* triclinic Al2HfN4P2V4Zr2 [P1]: ML-DFT-r2SCAN heat of formation -1.3 eV/atom
* amorphous Ta48Mg38Si14 oxide: ML-r2SCAN with HSE06's shift (remark: a learned potential made the glass; this method failed a lab check) predicted band gap energy by the Tauc method 5.0 eV
* rhombohedral gallium(III) iodate [R-3]: ML-r2SCAN and r2SCAN+rVV10 static relative permittivity 10
* Cu (100) [Fm-3m]/Lu2Ti2O7 (100) [Fd-3m] Schottky contact: ML-r2SCAN+rVV10 with HSE06 band edges (remark: this method failed a lab check) n-type Schottky barrier 1.1 eV
* orthorhombic Ga4HfSc3 [Pmma]: ML-DFT-r2SCAN predicted E_gap 0.0 eV
* orthorhombic AlF6NiRb [Pnma], absolute temperature 300 K: ML-DFT-r2SCAN isotopically pure κph 1.8 W/m-K
* Ni6FeO7 [Amm2]: ML-r2SCAN+U and HSE06 static relative permittivity 12
* orthorhombic ruthenium monosilicide [Pnma], (011) face: ML-RPBE energy of nitrogen adsorption with the revised Perdew–Burke–Ernzerhof (RPBE) functional 0.4 eV
* CoGa7In24N32 [Cm]: ML-DFT-r2SCAN compression modulus 148 GPa
* monolayer WSe2 on Ti(10-11): ML-r2SCAN+rVV10 with HSE06 band edges (remark: this method failed a lab check) n-type Schottky barrier 0.8 eV
* orthorhombic Er2Pt9SmTlU [Amm2]: ML-DFT-r2SCAN intrinsic resistivity at 300 K 41 μΩ cm
* trigonal Co2CuIrTe6 [P-31m], (2-1-12) face: ML-RPBE surface energy 0.2 J/m^2
* Ca4As2O (103) [I4/mmm]/RuAs2 (001) [Pnnm]: ML-r2SCAN+rVV10 (remark: this method failed a lab check) interface separation energy 1.5 J/m^2
* Fr3Cs2Sc5Se10O40 [P-1]: ML-DFT-r2SCAN effective hole mass 27 m0
* a-Ga0.6N0.4O1.9/Si stack: ML-r2SCAN with hybrid band edges, after melting in r2SCAN (remark: this method failed a lab check) conduction-band edge of Ga0.6N0.4O1.9 above that of Si 0.8 eV
* tetragonal AgIr6Sc4Y4Zn [P4/mmm]: ML-DFT-r2SCAN plasma frequency ωp 4.0 eV
* tetragonal CaP2Si [P41212], absolute temperature 300 K: ML-DFT-r2SCAN isotopically pure κph 2.2 W/m-K
* non-crystalline Ge17Se72S6Te5: ML-DFT-r2SCAN (remark: a learned potential made the glass) static relative permittivity 8
* GaHf4S8 [Imm2]: ML-DFT-HSE06 predicted E_gap 0.0 eV
* Ta2Si on diamond(111): ML-DFT-r2SCAN interface energy 3.6 J/m^2
* triclinic Ge15In30Mo2Si15Zr2 [P1]: ML-DFT-r2SCAN modulus of rigidity 31 GPa
* rhombohedral Sc5Zn [R3]: ML-DFT-r2SCAN plasma frequency ωp 1.5 eV
* triclinic CoF12O4S2Sb2 [P-1], (001) face, from the bulk band edges: ML-r2SCAN+U+rVV10 VBM depth below vacuum 8.6 eV
* MgAl3S4 [P1], S migration by the interstitial mechanism, path: the easiest: ML-r2SCAN on a learned potential's paths Em 0.9 eV